Pd2Si(0001)/6H SiC(10-10) interface by ML-r2SCAN+rVV10 with HSE06 band edges (remark: this method failed a lab check) => electron barrier 1.7 eV
Fm-3m HoS(100) on Fm-3m Li3Sb(111) by ML-r2SCAN+rVV10 with HSE06 band edges (remark: this method failed a lab check; 4f levels left out) => electron barrier 0.3 eV
V(110)/Cu3NbS4(100) interface by ML-r2SCAN+rVV10 with HSE06 band edges (remark: this method failed a lab check) => electron barrier 1.0 eV
TiSi2(111) (Fddd)/Sr2SnS4(100) interface by ML-r2SCAN+rVV10 with HSE06 band edges (remark: this method failed a lab check) => electron barrier 1.2 eV
Ti2AlN(0001)/ZnGa2O4(111) interface by ML-r2SCAN+rVV10 with HSE06 band edges (remark: this method failed a lab check) => electron barrier -0.1 eV
Hf2Si(101)/NaI(100) interface by ML-r2SCAN+rVV10 with HSE06 band edges (remark: this method failed a lab check) => electron barrier 1.0 eV
PdTe2(0001)/AlAs(110) interface by ML-r2SCAN+rVV10 with HSE06 band edges (remark: this method failed a lab check) => electron barrier 1.0 eV
ScRh3(111)/HfSe2(0001) interface by ML-r2SCAN+rVV10 with HSE06 band edges (remark: this method failed a lab check) => electron barrier 0.1 eV
Ag(110)/Ba3W2O9(01-12) interface by ML-r2SCAN+rVV10 with HSE06 band edges (remark: this method failed a lab check) => electron barrier 1.1 eV
Fm-3m Ag(100) on P4/nmm SrHBr(001) by ML-r2SCAN+rVV10 with HSE06 band edges (remark: this method failed a lab check) => electron barrier 1.6 eV
PtIn2(110)/Nd2O2S(0001) interface by ML-r2SCAN+rVV10 with HSE06 band edges (remark: this method failed a lab check; 4f levels left out) => electron barrier 1.6 eV
V(110)/SiC(110) (F-43m) interface by ML-r2SCAN+rVV10 with HSE06 band edges (remark: this method failed a lab check) => electron barrier 0.4 eV
P6/mmm YSi2(11-20) on R3c BiAlO3(11-20) by ML-r2SCAN+rVV10 with HSE06 band edges (remark: this method failed a lab check) => electron barrier 0.7 eV
P4/mmm MnIr(112) on I-43d Th3Sb4(110) by ML-r2SCAN+rVV10 with HSE06 band edges (remark: this method failed a lab check) => electron barrier -0.1 eV
PrMg(110)/Y6WO12(01-12) interface by ML-r2SCAN+rVV10 with HSE06 band edges (remark: this method failed a lab check; 4f levels left out) => electron barrier 0.3 eV
Sb2Te(0001)/BiAlO3(11-20) interface by ML-r2SCAN+rVV10 with HSE06 band edges (remark: this method failed a lab check) => electron barrier 0.9 eV